Calculated results with some random noise added

o-HfO2 (No. 29), pair made of a F atom occupying an O lattice site and an Y atom occupying a Hf lattice site (F_O–Y_Hf) by approximate HSE -> (0/+) level relative to the valence band maximum 0.46 eV
zinc-blende GaP, pair made of a Te atom occupying a P lattice site and a P vacancy (Te_P–V_P) by approximate HSE (remark: Te_P–v_P can rearrange into a lower defect; v_P can rearrange into a lower defect) -> association energy for E_F at midgap (energy cost of separating the pair) 0.8 eV
β-Si3N4 (P63/m), B on Si's site next to interstitial O by approximate HSE (remark: B_Si–O_i(+1) can rearrange into a lower defect; B_Si–O_i(0) can rearrange into a lower defect; B_Si–O_i can rearrange into a lower defect) -> (0/+) level's depth below the conduction band minimum 5.07 eV
zinc-blende ZnS, diffusion of interstitial Sb, 1+ charge state by approximate r²SCAN -> migration barrier for 3D percolation 0.7 eV
hexagonal La2O3 (P-3m1), Al on La's site next to Y on La's site by approximate HSE (remark: a level of Y_La(-1) may be missing) -> association energy for E_F at the CBM (energy cost of separating the pair) 0.01 eV
fcc Ni, vacancy-mediated Cr diffusion on the Ni sublattice by approximate r²SCAN -> migration barrier for 3D percolation 1.22 eV
corundum Al2O3, diffusion of interstitial As, 5+ charge state by approximate r²SCAN (remark: r2SCAN's barrier changed by +0.56 eV from the smaller supercell to the larger, so it may not be converged in the cell's size) -> migration barrier for 3D percolation 3.8 eV
4H-SiC (No. 186), pair made of a Cl atom occupying a C lattice site and a Ga atom occupying a Si lattice site (Cl_C–Ga_Si) by approximate HSE -> association energy for Cl_C^3+ + Ga_Si^- -> (Cl_C–Ga_Si)^2+ (energy cost of separating the pair) 2.39 eV
Hf1 O4 Zr1 (No. 7), pair made of a F atom occupying an O lattice site and a H interstitial (F_O–H_i), ordered alloy by approximate HSE -> association energy for F_O^+ + H_i^+ -> (F_O–H_i)^2+ (energy cost of separating the pair) 0.16 eV
c-Si, pair made of Ge on a lattice site and a Li interstitial (Ge_Si–Li_i) by approximate HSE -> association energy for Ge_Si^0 + Li_i^+ -> (Ge_Si–Li_i)^+ (energy cost of separating the pair) -0.57 eV
zinc-blende InP, diffusion of interstitial Ti, 2+ charge state, unpaired electrons: 2 by approximate HSE -> migration barrier for 3D percolation 0.99 eV
SiO2 (P3221), H migration by the interstitial mechanism, α-quartz, charge +1 by approximate r²SCAN -> barrier to migration in the [0 0 1] direction 0.01 eV
rutile TiO2 (P42/mnm), O vacancy by approximate HSE (remark: sensitive to the host's soft mode) -> (+/2+) level's depth below the conduction band minimum 0.41 eV
beta-Ga2O3 (C2/m), Be on Ga's site next to Li on Ga's site by approximate HSE (remark: the host may rearrange around Be_Ga–Li_Ga(+2); the host may rearrange around Be_Ga–Li_Ga(+1)) -> (+/2+) level relative to the valence band maximum 0.96 eV
GeO2 (P42/mnm), Y migration by the vacancy mechanism, rutile, on Ge's site, paired with a vacancy of Ge, charge -5 by approximate r²SCAN (remark: The guest and the vacancy have formal charges of one sign, so they may repel, and be kept together only by the definition) -> energy barrier for migration within the (1 1 0) plane 2.96 eV
h-BN, pair made of an O atom occupying a N lattice site and a N vacancy (O_N–V_N) by approximate HSE (remark: O_N–v_N(+1) has rearranged away from the named sites; O_N–v_N can rearrange into a lower defect) -> association energy for E_F at midgap (energy cost of separating the pair) -0.3 eV
zinc-blende GaAs (F-43m), Mg on Ga's site next to interstitial H by approximate HSE -> association energy for Mg_Ga^- + H_i^- -> (Mg_Ga–H_i)^2- (energy cost of separating the pair) -0.18 eV
zircon-type HfSiO4, pair made of a Ti atom occupying a Hf lattice site and a Hf vacancy (Ti_Hf–V_Hf) by approximate HSE -> association energy for Ti_Hf^0 + V_Hf^2- -> (Ti_Hf–V_Hf)^2- (energy cost of separating the pair) 1.17 eV
InGaAs2 (P-4m2), Ar migration by the interstitial mechanism, ordered zinc-blende, charge 0 by approximate r²SCAN (remark: In r2SCAN, at the highest saddle, a mostly filled level lies 0.19 eV above the host's conduction edge, so with that method's gap the defect may not hold this charge there) -> energy barrier for migration within the (0 0 1) plane 0.72 eV
antiferrodistortive SrTiO3, pair made of an Al atom occupying a Ti lattice site and a La atom occupying a Sr lattice site (Al_Ti–La_Sr) by approximate HSE (remark: sensitive to the host's soft mode; the perfect host can distort, which the reference lacks) -> association energy for Al_Ti^+ + La_Sr^+ -> (Al_Ti–La_Sr)^2+ (energy cost of separating the pair) 0.01 eV
rock-salt MgO, pair made of an Al atom occupying a Mg lattice site and a Ti atom occupying a Mg lattice site (Al_Mg–Ti_Mg) by approximate HSE -> association energy for neutral pair from neutral constituents (energy cost of separating the pair) 0.29 eV
Te1 Zn1 (No. 216), pair made of an Al atom occupying a Zn lattice site and a Zn vacancy (Al_Zn–V_Zn) by approximate HSE -> (-/0) level relative to the valence band maximum 0.48 eV
wurtzite GaN (No. 186), pair made of a Cd atom occupying a Ga lattice site and a Sc atom occupying a Ga lattice site (Cd_Ga–Sc_Ga) by approximate HSE -> (-/0) level relative to the valence band maximum 0.77 eV
hcp Ru, vacancy-mediated vanadium diffusion on the Ru sublattice by approximate r²SCAN -> migration barrier for 3D percolation 1.53 eV